Estimates for ideal, clean interfaces

Compound	Theory	Remark	Work of separation [J/m²]
cubic TaIr3 (111)/CsCl-type YbIn (111) junction	surrogate r2SCAN+rVV10	-	3.46
cubic PrN (100)/tetragonal ZnSnAs2 (100) junction	surrogate r2SCAN+rVV10	-	0.95
CrB-type NiB (010)/rock-salt GdSb (100) junction	surrogate r2SCAN+rVV10	-	1.79
Mo(110) on SrF2(110) (fluorite structure)	surrogate r2SCAN+rVV10	this method failed a lab check: a work of adhesion's change between two substrates	0.47
body-centered tetragonal In (101)/rhombohedral Ba2BiSbO6 (0001) junction	surrogate r2SCAN+rVV10	this method failed a lab check: work of separation	0.96
Fm-3m Ag(111) on Cmcm ZrSi(010)	surrogate r2SCAN+rVV10	-	2.09
P4/mmm FePt(001) on Pm-3m VTc(111)	surrogate r2SCAN+rVV10	-	4.79
cubic ScSe (100)/monoclinic NdS2 (100) junction	surrogate r2SCAN+rVV10	this method failed a lab check: work of separation	1.47
hexagonal Mo2GaC (0001)/cubic Fe (110) junction	surrogate r2SCAN+rVV10	-	5.47
Pm-3m LuPd(110) on P63/mmc Ti2AlN(10-10)	surrogate r2SCAN+rVV10	-	1.89
cubic Co2MnSi (111)/tetragonal Ta2Ni (211) junction	surrogate r2SCAN+rVV10	-	5.11
cubic NiMnSb (111)/C49 ZrSi2 (021) junction	surrogate r2SCAN+rVV10	-	2.79
hexagonal Nb4AlC3 (0001)/cubic Nb3Sn (110) junction	surrogate r2SCAN+rVV10	-	4.28
cubic ZrRu (100)/tetragonal CrO2 (100) junction	surrogate r2SCAN+rVV10	-	4.41
hexagonal SrCuAs (0001)/trigonal CaMg2As2 (0001) junction	surrogate r2SCAN+rVV10	-	1.19
L21 Co2FeAl (100)/hexagonal Mg (0001) junction	surrogate r2SCAN+rVV10	-	3.03